## Cu4Hf5 intermetallic in R-3m, rhombohedral, (01-18) face
ML-r2SCAN results
WF: 3.9 eV